Properties predicted by machine learning for materials that may not exist

amorphous Sb52In48 oxide was studied in ML-DFT-r2SCAN (remark: a learned potential made the glass), where its static relative permittivity equals 15.3.
amorphous Fe42Si24Ge18La16 oxide was studied in ML-DFT-r2SCAN (remark: a learned potential made the glass), where its static relative permittivity equals 11.5.
non-crystalline Sn49Si20Sb5Se26 (at.%) was studied in ML-DFT-r2SCAN (remark: a learned potential made the glass), where its static relative permittivity equals 24.7.
amorphous Al50Lu34Si16 oxide was studied in ML-DFT-r2SCAN (remark: a learned potential made the glass), where its static relative permittivity equals 9.7.
Within ML-DFT-r2SCAN, non-crystalline (Al2O3)0.575(HfO2)0.283(SiO2)0.142 (remark: a learned potential made the glass) is found to have a static relative permittivity of 9.9.
non-crystalline Mg21Ga17Ge22S40 (at.%) was studied in ML-DFT-r2SCAN (remark: a learned potential made the glass), where its static relative permittivity equals 14.5.
Within ML-DFT-r2SCAN, non-crystalline (HfO2)0.497(B2O3)0.13(WO3)0.192(SiO2)0.181 (remark: a learned potential made the glass) is found to have a static relative permittivity of 9.8.
non-crystalline (PbO)0.85(GeO2)0.11(SiO2)0.04 was studied in ML-DFT-r2SCAN (remark: a learned potential made the glass), where its static relative permittivity equals 18.4.
non-crystalline (SiO2)0.809(Al2O3)0.124(TiO2)0.067 was studied in ML-DFT-r2SCAN (remark: a learned potential made the glass), where its static relative permittivity equals 4.75.
Within ML-DFT-r2SCAN, non-crystalline (Ta2O5)0.493(TiO2)0.403(SiO2)0.104 (remark: a learned potential made the glass) is found to have a static relative permittivity of 19.2.
Within ML-DFT-r2SCAN, non-crystalline Ge45Te21S34 (at.%) (remark: a learned potential made the glass) is found to have a static relative permittivity of 19.4.
Within ML-DFT-r2SCAN, amorphous Nb58Ta28Hf14 oxide (remark: a learned potential made the glass) is found to have a static relative permittivity of 20.6.
Within ML-DFT-r2SCAN, non-crystalline (ZnO)0.714(In2O3)0.099(ZrO2)0.187 (remark: a learned potential made the glass) is found to have a static relative permittivity of 15.9.
non-crystalline Y0.31Si0.3La0.27B0.12O0.567N0.722 was studied in ML-DFT-r2SCAN (remark: a learned potential made the glass), where its static relative permittivity equals 18.4.
non-crystalline Si0.76W0.13Ga0.07B0.04O1.059N0.677 was studied in ML-DFT-r2SCAN (remark: a learned potential made the glass), where its static relative permittivity equals 6.88.
Within ML-DFT-r2SCAN, non-crystalline (SiO2)0.736(B2O3)0.099(HfO2)0.165 (remark: a learned potential made the glass) is found to have a static relative permittivity of 4.92.